## C₂₀H₃₆N₆NiS₂ (#2)
ML-r2SCAN+rVV10 results
effective mass (holes): 20.1 m_0

## Rb3Na3PuO6 (R-3)
ML-r2SCAN+U results
effective mass (holes): 22.2 m_0

## Ba₄SrSe₂O₉ (#150)
ML-r2SCAN+U results
effective mass (holes): 4.3 m_0

## CsYVBr₆ (#163)
ML-r2SCAN+U+rVV10 results
effective mass (holes): 36 m_0

## Ba₄MnSnS₈ (#62)
ML-r2SCAN+rVV10 results
effective mass (holes): 3.5 m_0

## Rb₂TiWO₆ (#64)
ML-r2SCAN+U results
effective mass (holes): 6.1 m_0

## Rb2Te2 (P63/mmc)
ML-r2SCAN+rVV10 results
effective mass (holes): 1.33 m_0

## Cs₂K₂OBr₂ (#139)
ML-r2SCAN+rVV10 results
effective mass (holes): 1.75 m_0

## C₄H₅AgN₄S₂ (#2)
ML-r2SCAN+rVV10 results
effective mass (holes): 5.1 m_0

## LiBaRhF6 (P-31c)
ML-r2SCAN results
effective mass (holes): 28.0 m_0

## LiZnAs (lithium zinc arsenide) (#216)
ML-r2SCAN results
effective mass (holes): 0.35 m_0

## AgCu2LuO6 (R3)
ML-r2SCAN+U results
effective mass (holes): 2.74 m_0

## BaMn2Sb2 (P-3m1)
ML-r2SCAN+rVV10 results
effective mass (holes): 0.46 m_0

## dittmarite-type KMgPO₄·H₂O
ML-r2SCAN results
effective mass (holes): 9.3 m_0

## LiLaOSe (#118)
ML-r2SCAN results
effective mass (holes): 1.13 m_0

## C₂H₅CuO₄P (#14)
ML-r2SCAN+rVV10 results
effective mass (holes): 11.1 m_0

## SrSnF4 (P4/mmm)
ML-r2SCAN results
effective mass (holes): 2.76 m_0

## C₄H₁₇P₁₁ (#216)
ML-r2SCAN+rVV10 results
effective mass (holes): 4.2 m_0

## Fr₂CsYF₆ (#225)
ML-r2SCAN results
effective mass (holes): 6.4 m_0

## La₂W₃O₁₂ (lanthanum(III) tungstate) (#2)
ML-r2SCAN results
effective mass (holes): 9.3 m_0

## SOF₂ (thionyl difluoride) (#4)
ML-r2SCAN results
effective mass (holes): 6.9 m_0

## B₈H₁₂Cl₂P₂O₂ (#2)
ML-r2SCAN+rVV10 results
effective mass (holes): 6.3 m_0

## K₂Cu₂NpS₄ (#12)
ML-r2SCAN results
effective mass (holes): 1.48 m_0

## CaF2·4H2O (P-1)
ML-r2SCAN+rVV10 results
effective mass (holes): 10.3 m_0